Output of a DFT surrogate

ML-r²SCAN gives the GdB2/diamond(111) interface an interface energy of 2.91 J/m².
ML-r²SCAN gives the PdIn/AlN(10-10) interface an interface energy of 2.17 J/m².
ML-r²SCAN gives the PtSn4/6H-SiC(000-1) interface an interface energy of 1.58 J/m².
ML-r²SCAN predicts that the Hf3Si2/4H-SiC(000-1) interface has an interface energy of 1.85 J/m².
ML-r²SCAN predicts that the ReO3/CdSe(000-1) interface has an interface energy of -0.05 J/m².
ML-r²SCAN predicts that Hf2Ga3 on ZnO(000-1) has an interface energy of -2.69 J/m².
ML-r²SCAN gives the NbAu2/ZnO(000-1) interface an interface energy of 0.00 J/m².
ML-r²SCAN gives the TaSn2/InGaAs2(001) interface an interface energy of 0.76 J/m².
ML-r²SCAN predicts that the Zr2Ag/CdZnTe2(001) interface has an interface energy of -0.15 J/m².
ML-r²SCAN gives the TaB/ZnTe(110) interface an interface energy of 2.11 J/m².
ML-r²SCAN gives the OsB2/AlN(000-1) interface an interface energy of 2.35 J/m².
ML-r²SCAN gives the PdGe/InGaP2(001) interface an interface energy of 0.76 J/m².
ML-r²SCAN gives the ScGa3/ZnO(0001) interface an interface energy of -4.09 J/m².
ML-r²SCAN gives the ScAg4/CdS(10-10) interface an interface energy of -0.46 J/m².
ML-r²SCAN predicts that the LaPd5/Si(001) interface has an interface energy of -1.13 J/m².
ML-r²SCAN gives the RhBi/GaSb(110) interface an interface energy of 0.22 J/m².
ML-r²SCAN predicts that the TaS2/H-terminated diamond(001) interface has an interface energy of 1.09 J/m².
ML-r²SCAN gives the ZrVSi/AlGaSb2(110) interface an interface energy of 0.65 J/m².
ML-r²SCAN predicts that the TaNi2Ga/Ge(110) interface has an interface energy of 0.79 J/m².
ML-r²SCAN gives the Ti2Ga3/GaAs(110) interface an interface energy of 0.86 J/m².
ML-r²SCAN predicts that the RuZn3/Cd2SeTe(001) interface has an interface energy of 0.73 J/m².
ML-r²SCAN gives the ScNi2/BP(001) interface an interface energy of 0.68 J/m².
ML-r²SCAN gives the Ti2Ga/diamond(110) interface an interface energy of 2.74 J/m².
ML-r²SCAN predicts that the LaSn3/InGaP2(110) interface has an interface energy of 0.15 J/m².
ML-r²SCAN predicts that the FeGe/GaSb(001) interface has an interface energy of 1.44 J/m².
ML-r²SCAN predicts that the NiGa/GaP(110) interface has an interface energy of 1.00 J/m².
ML-r²SCAN predicts that the YSb/Cd2SeTe(110) interface has an interface energy of -0.54 J/m².
ML-r²SCAN predicts that the VN/CdSe(10-10) interface has an interface energy of 0.62 J/m².
ML-r²SCAN predicts that the Yb3Ge5/ZnS(001) interface has an interface energy of -0.46 J/m².
ML-r²SCAN predicts that the YCu5/Si(001) interface has an interface energy of 0.36 J/m².
ML-r²SCAN predicts that the CuAl/Si(110) interface, with Sc segregated at the interface has an interface energy of 0.66 J/m².
ML-r²SCAN gives the CoGa/AlN(10-10) interface an interface energy of 1.95 J/m².